Ca2YNi4Ga2 [Amm2]; ML-DFT-r2SCAN; bulk resistivity at room temperature 31 uOhm cm
Ge2 La4 Pt1 Zn7 [No. 123]; ML-DFT-r2SCAN; bulk resistivity at room temperature 83 uOhm cm
Al4 Si3 [No. 63]; ML-DFT-r2SCAN; bulk resistivity at room temperature 29 uOhm cm
Cs1 Fe2 P4 [No. 139]; ML-DFT-r2SCAN; bulk resistivity at room temperature 58 uOhm cm